Machine-learning estimates, not calculations

Task: estimate the ML-estimated r²SCAN+rVV10 result for cubic SrPd2(110)/cubic InSb(110) (remark: this method failed a lab check: work of separation).
Answer: ideal work of separation (W_sep) 1.67 J/m^2

Task: estimate the ML-estimated r²SCAN+rVV10 result for I4/mcm Ir3Si(101) on P4/mmm FePt(001).
Answer: ideal work of separation (W_sep) 4.78 J/m^2

Task: estimate the ML-estimated r²SCAN+rVV10 result for trigonal TiSe2(0001)/orthorhombic ZrO2(100) (remark: this method failed a lab check: work of separation).
Answer: ideal work of separation (W_sep) 0.3 J/m^2

Q: What does ML-estimated r²SCAN+rVV10 give for rhombohedral KBiS2(11-20)/hexagonal MoSe2(0001)?
A: The ideal work of separation (W_sep) is 0.32 J/m^2.

Task: estimate the ML-estimated r²SCAN+rVV10 result for Cmcm YGe(111) on Pm-3m NbIr3(100).
Answer: ideal work of separation (W_sep) 4.21 J/m^2

Task: estimate the ML-estimated r²SCAN+rVV10 result for Co(0001)/LiYF4(112) (remark: this method failed a lab check: a work of adhesion's change between two substrates).
Answer: separation work 0.57 J/m^2

Q: What does ML-estimated r²SCAN+rVV10 give for hexagonal Tb(0001)/hexagonal BaAg5(11-21)?
A: The ideal work of separation (W_sep) is 2.18 J/m^2.

Task: estimate the ML-estimated r²SCAN+rVV10 result for cubic Fe(100)/hexagonal Re(0001).
Answer: ideal work of separation (W_sep) 4.62 J/m^2

Q: What does ML-estimated r²SCAN+rVV10 give for rhombohedral Cr2O3(0001)/rhombohedral TeO3(0001)?
A: The ideal work of separation (W_sep) is 1.49 J/m^2.

Task: estimate the ML-estimated r²SCAN+rVV10 result for hexagonal V2AlC(0001)/rhombohedral BaGeF6(01-12) (remark: this method failed a lab check: work of separation).
Answer: ideal work of separation (W_sep) 1.3 J/m^2

Q: What does ML-estimated r²SCAN+rVV10 give for tetragonal Cu2WS4(001)/tetragonal ZrO2(100)?
A: The ideal work of separation (W_sep) is 0.4 J/m^2.

Q: What does ML-estimated r²SCAN+rVV10 give for rhombohedral Y2C(0001)/hexagonal CaAgAs(10-10) (remark: this method failed a lab check: work of separation)?
A: The ideal work of separation (W_sep) is 2.29 J/m^2.

Task: estimate the ML-estimated r²SCAN+rVV10 result for F-43m NbRuSb(110) on Fm-3m BaS(100).
Answer: ideal work of separation (W_sep) 0.9 J/m^2

Task: estimate the ML-estimated r²SCAN+rVV10 result for I4/mmm Sr2ZnN2(001) on Fdd2 PtF4(010).
Answer: ideal work of separation (W_sep) 3.72 J/m^2

Task: estimate the ML-estimated r²SCAN+rVV10 result for rhombohedral B13C2(0001)/orthorhombic BiTaO4(100) (remark: this method failed a lab check: work of separation).
Answer: ideal work of separation (W_sep) 2.76 J/m^2

Task: estimate the ML-estimated r²SCAN+rVV10 result for tetragonal Sn(100)/SiC(110) (F-43m) (remark: this method failed a lab check: work of separation).
Answer: ideal work of separation (W_sep) 1.76 J/m^2

Q: What does ML-estimated r²SCAN+rVV10 give for Cmcm BaPd(010) on P6/mmm CoSn(0001)?
A: The ideal work of separation (W_sep) is 1.67 J/m^2.

Task: estimate the ML-estimated r²SCAN+rVV10 result for monoclinic BiVO4(110)/orthorhombic BaBr2(101).
Answer: ideal work of separation (W_sep) 0.51 J/m^2

Q: What does ML-estimated r²SCAN+rVV10 give for rhombohedral Ni3Se2(10-11)/tetragonal YSi2(001)?
A: The ideal work of separation (W_sep) is 1.3 J/m^2.

Task: estimate the ML-estimated r²SCAN+rVV10 result for orthorhombic BaPd(111)/orthorhombic NiB(111).
Answer: ideal work of separation (W_sep) 2.19 J/m^2

Q: What does ML-estimated r²SCAN+rVV10 give for hexagonal MoN(10-11)/orthorhombic BaCu2S2(100) (remark: this method failed a lab check: work of separation)?
A: The ideal work of separation (W_sep) is 2.34 J/m^2.

Q: What does ML-estimated r²SCAN+rVV10 give for hexagonal AuSn(10-11)/cubic LuMg(111)?
A: The ideal work of separation (W_sep) is 3.23 J/m^2.

Task: estimate the ML-estimated r²SCAN+rVV10 result for I-4 BAsO4(100) on Pn-3m SiC2N4(100).
Answer: ideal work of separation (W_sep) 1.28 J/m^2

Q: What does ML-estimated r²SCAN+rVV10 give for monoclinic ScNbO4(110)/cubic Sc4C3(110)?
A: The ideal work of separation (W_sep) is 2.45 J/m^2.

Q: What does ML-estimated r²SCAN+rVV10 give for Fm-3m Th(111) on Fd-3m ZrW2(110)?
A: The ideal work of separation (W_sep) is 3.45 J/m^2.

Q: What does ML-estimated r²SCAN+rVV10 give for cubic Co2MnSi(111)/cubic LiF(100) (remark: this method failed a lab check: work of separation)?
A: The ideal work of separation (W_sep) is 0.45 J/m^2.

Task: estimate the ML-estimated r²SCAN+rVV10 result for I4/mcm Zr2Ni(110) on Im-3m Na(111).
Answer: ideal work of separation (W_sep) 1.23 J/m^2

Task: estimate the ML-estimated r²SCAN+rVV10 result for Fm-3m Ca(100) on Pnma BaCO3(101) (remark: this method failed a lab check: work of separation).
Answer: ideal work of separation (W_sep) 0.69 J/m^2

Task: estimate the ML-estimated r²SCAN+rVV10 result for cubic FeNi3(111)/hexagonal NbN(10-10).
Answer: ideal work of separation (W_sep) 3.01 J/m^2

Q: What does ML-estimated r²SCAN+rVV10 give for orthorhombic V2B3(010)/cubic CsH(100) (remark: this method failed a lab check: work of separation)?
A: The ideal work of separation (W_sep) is 0.84 J/m^2.

Q: What does ML-estimated r²SCAN+rVV10 give for Fm-3m Ir(111) on I-4 Zr3Te(100)?
A: The ideal work of separation (W_sep) is 4.14 J/m^2.

Q: What does ML-estimated r²SCAN+rVV10 give for Pnnm PtGe2(010) on P-3m1 CaZn2As2(10-11) (remark: this method failed a lab check: work of separation)?
A: The ideal work of separation (W_sep) is 0.84 J/m^2.